Estimated by a model fitted to DFT

crystal  symmetry  case  functional  remark  result
bulk hexagonal BN  -  1NN complex of the H interstitial with interstitial Co  ML-predicted HSE06  shallow levels aren't counted  ε(+3/+2) above the valence band maximum 0.18 eV
bulk 2H-WS2  -  Ti substituting for W directly beside a single Ca atom replacing W  ML-HSE06  shallow levels aren't counted  (0/-1) level measured from the valence band maximum 0.2 eV
zinc-blende GaAs  F-43m  Ga atom occupying an As site next to a Fe interstitial  estimated HSE06  shallow levels aren't counted  transition level above valence band (+2/+1) 0.02 eV
monoclinic HfO2  P21/c  first-neighbour pair formed by Cr at an interstitial site and one W atom in place of a host Hf atom  estimated HSE06  shallow levels aren't counted  ε(+5/+4) above the valence band maximum 1.64 eV
hafnon, HfSiO4  -  lanthanum substituting for silicon next to molybdenum in place of one silicon atom  ML-HSE06  shallow levels aren't counted  0/-1 thermodynamic level (from VBM) 4.08 eV
rhombohedral LaAlO3  -  interstitial Cl beside substitutional P on the Al sublattice  surrogate HSE06  shallow levels aren't counted  ε(+4/+3) − E_V 0.01 eV
wurtzite AlN  -  Nb on Al's site next to interstitial Mn  ML-estimated HSE06  shallow levels aren't counted  -1/-2 level relative to the VBM 5.55 eV
wurtzite ZnO  P63mc  nearest-neighbor pair of substitutional Mo on the Zn sublattice and Mg in place of one Zn atom  ML-estimated HSE06  shallow levels aren't counted  +3/+2 charge-state transition energy above the VBM 0.8 eV
rutile SnO2  P42/mnm  interstitial N next to interstitial vanadium (V, which isn't a vacancy)  estimated HSE06  shallow levels aren't counted  (3+/2+) level relative to the valence band maximum 0.73 eV
monoclinic ZrO2  P21/c  Al on the Zr site paired with Sn replacing a Zr atom  estimated HSE06  shallow levels aren't counted  0/-1 level, VBM-referenced 0.93 eV
zircon, ZrSiO4  -  nearest-neighbour pair of interstitial Na and one Hf atom in place of a host Zr atom  ML-HSE06  shallow levels aren't counted  -1/-2 thermodynamic level (from VBM) 6.41 eV
β-Si3N4  -  O on N's site next to Y on Si's site  ML-HSE06  shallow levels aren't counted  0/-2 thermodynamic level (from VBM) 4.71 eV
zinc-blende ZnSe  -  La_Zn-Co_i pair  ML-estimated HSE06  shallow levels aren't counted  energy of the +1/0 transition above the valence band top 2.31 eV
β-Ga2O3  -  single Cl atom replacing O and Na occupying one Ga site side by side  ML-HSE06  shallow levels aren't counted  transition level above valence band (+1/0) 0.95 eV
4H-SiC  P63mc  one F atom in place of a host C atom with the B-on-Si substitution as its nearest neighbour  ML-estimated HSE06  shallow levels aren't counted  ε(+2/+1) above the valence band maximum 1.81 eV
diamond cubic Si  -  substitutional B neighboring vanadium at an interstitial site  ML-HSE06  shallow levels aren't counted  (+1/0) CTL above the VBM 0.83 eV